- MnCu5Au4 (space group C2/m, no. 12): ML-r²SCAN hyperbolic spectral bandwidth Δ(ħω) 0.000 eV
- Mg3CoSi2O8 (space group Pmc21, no. 26): ML-r2SCAN+U predicted derivative of the band gap with respect to ln V 0.98 eV